Machine-learning estimates, not calculations

## C2/m NbTe2(20-1) on Fm-3m CoSi2(111)
ML-r2SCAN+rVV10 results
work of separation W_sep: 0.76 J m⁻²

## cubic Al (111) on top of orthorhombic Ni2Si (001)
ML-r2SCAN+rVV10 results
work of separation W_sep: 3.25 J m⁻²

## rhombohedral PtCoO2 (01-12) on top of monoclinic Ta2Se3 (10-1)
ML-r2SCAN+rVV10 results
work of separation W_sep: 0.68 J m⁻²

## cubic Ca (110) on top of cubic ThN (111)
ML-r2SCAN+rVV10 results
work of separation W_sep: 1.84 J m⁻²

## tetragonal Sn (110) on top of orthorhombic SrH2 (011)
ML-r2SCAN+rVV10 results
remark: this method failed a lab check: work of separation
work of separation W_sep: 0.8 J m⁻²

## tetragonal PbBrF (001) on top of tetragonal SnO (001)
ML-r2SCAN+rVV10 results
work of separation W_sep: 0.21 J m⁻²

## trigonal Ta2N (0001) on top of hexagonal ZrNi3 (0001)
ML-r2SCAN+rVV10 results
work of separation W_sep: 4.95 J m⁻²

## trigonal IrGe4 (0001) on top of cubic Cu2O (111)
ML-r2SCAN+rVV10 results
remark: this method failed a lab check: work of separation
work of separation W_sep: 1.78 J m⁻²